An As_P center in ordered In0.5Al0.5P (P-4m2) (in the growth environment that most promotes this defect) was studied in ML-r2SCAN with HSE06 band edges (remark: further charges may be stable), where its defect formation energy E^f for a mid-gap Fermi level equals 0.15 eV. Within ML-r2SCAN+rVV10, a (311) slab of GeKSe4Sm (P-43n) is found to have a γ_surf of 0.51 J/m^2.